Machine-learning estimates, not calculations

Formula, Method, Remark, Result
Ir(111) (Fm-3m) on Pm(0001) (P6_3/mmc), estimated r2SCAN+rVV10, -, work of separation (WoS) 4.42 J m⁻²
HoTl(110) (Pm-3m) on ScB2(10-11) (P6/mmm), estimated r2SCAN+rVV10, -, work of separation (WoS) 2.39 J m⁻²
Au(111) (Fm-3m) on Y2BiO2(001) (I4/mmm), estimated r2SCAN+rVV10, -, work of separation (WoS) 3.05 J m⁻²
TiSi2(001) (Cmcm) on Bi2O2Se(112) (I4/mmm), estimated r2SCAN+rVV10, this method failed a lab check: work of separation, work of separation (WoS) 1.09 J m⁻²
Fm-3m Ag(110) on P-3m1 Sc2C(10-10), estimated r2SCAN+rVV10, -, work of separation (WoS) 2.35 J m⁻²
Li2Te(111) (Fm-3m) on Rb2PtCl6(111) (Fm-3m), estimated r2SCAN+rVV10, -, work of separation (WoS) 0.38 J m⁻²
TiS3(10-1) (P2_1/m) on HgI2(001) (P4_2/nmc), estimated r2SCAN+rVV10, -, work of separation (WoS) 0.23 J m⁻²
Fe2B(101) (I4/mcm) on ZnGeN2(100) (Pna2_1), estimated r2SCAN+rVV10, this method failed a lab check: work of separation, work of separation (WoS) 2.55 J m⁻²
ZrH2(101) (I4/mmm) on Ag(111) (Fm-3m), estimated r2SCAN+rVV10, -, work of separation (WoS) 1.83 J m⁻²
ZrSi2(021) (Cmcm) on NdGa2(0001) (P6/mmm), estimated r2SCAN+rVV10, -, work of separation (WoS) 2.57 J m⁻²
PdGa(100) (P2_13) on Rb2SnCl6(100) (Fm-3m), estimated r2SCAN+rVV10, this method failed a lab check: work of separation, work of separation (WoS) 0.31 J m⁻²
Mo(110)/RuB2(210), estimated r2SCAN+rVV10, "this method has passed no lab check, and failed one on pairs that react", interfacial cleavage energy 4.55 J m⁻²
Ta2Te3(20-1) (C2/m) on Ba2OTe(001) (P4/nmm), estimated r2SCAN+rVV10, this method failed a lab check: work of separation, work of separation (WoS) 0.36 J m⁻²
V(111) (Im-3m) on NiAl(111) (Pm-3m), estimated r2SCAN+rVV10, -, work of separation (WoS) 6.16 J m⁻²
TiS3(10-1) (P2_1/m) on La3TaO7(001) (Cmcm), estimated r2SCAN+rVV10, -, work of separation (WoS) 0.76 J m⁻²
ZrIr3(100) (Pm-3m) on Yb(100) (Fm-3m), estimated r2SCAN+rVV10, -, work of separation (WoS) 3.44 J m⁻²
NiAl(110) (Pm-3m) on Rh(111) (Fm-3m), estimated r2SCAN+rVV10, -, work of separation (WoS) 4.77 J m⁻²
Mg3Sb2(0001) (P-3m1) on B6O(0001) (R-3m), estimated r2SCAN+rVV10, -, work of separation (WoS) 1.46 J m⁻²
SrCN2(01-12) (R-3m) on BN(110) (F-43m), estimated r2SCAN+rVV10, -, work of separation (WoS) 0.75 J m⁻²
Pt2Si(101) (I4/mmm) on TaSe3(001) (P2_1/m), estimated r2SCAN+rVV10, -, work of separation (WoS) 1.09 J m⁻²
CuCrO2(1-102) (R-3m) on BaSe(100) (Fm-3m), estimated r2SCAN+rVV10, -, work of separation (WoS) 0.66 J m⁻²
Pbcn W2C(010) on Pm-3m HoTl(110), estimated r2SCAN+rVV10, -, work of separation (WoS) 3.62 J m⁻²
PdCoO2(01-12) (R-3m) on MgO2H2(0001) (P-3m1), estimated r2SCAN+rVV10, this method failed a lab check: work of separation, work of separation (WoS) 0.49 J m⁻²
LaPd3(111) (Pm-3m) on La(111) (Fm-3m), estimated r2SCAN+rVV10, -, work of separation (WoS) 2.28 J m⁻²